Estimates for ideal, clean interfaces

Calculations on a Cu3Au-type PaIr3 (100)/rutile RuO2 (110) stack with ML-r²SCAN+rVV10 yield an ideal work of separation of 3.51 J/m^2. Calculations on a tetragonal CuAl2 (110)/tetragonal Fe2B (101) stack with ML-r²SCAN+rVV10 yield an ideal work of separation of 3.27 J/m^2. Calculations on Pnma Ru2Si(001) on P2/c YTaO4(001) with ML-r²SCAN+rVV10 (remark: this method failed a lab check: work of separation) yield an ideal work of separation of 1.15 J/m^2. Calculations on an orthorhombic YGe (010)/hexagonal Tc (0001) stack with ML-r²SCAN+rVV10 yield an ideal work of separation of 3.45 J/m^2. With ML-r²SCAN+rVV10, we obtain for a TiSi2 (010) [Cmcm]/cubic CoAl (100) stack an ideal work of separation of 5.59 J/m^2. With ML-r²SCAN+rVV10, we obtain for a cubic ScAl3 (110)/tetragonal AgGaS2 (103) stack (remark: this method failed a lab check: work of separation) an ideal work of separation of 1.85 J/m^2. With ML-r²SCAN+rVV10, we obtain for a cubic CoSi2 (111)/trigonal NiTe2 (0001) stack an ideal work of separation of 1.45 J/m^2. With ML-r²SCAN+rVV10, we obtain for a trigonal SrMg2As2 (0001)/rhombohedral Sb2Te3 (0001) stack an ideal work of separation of 0.53 J/m^2.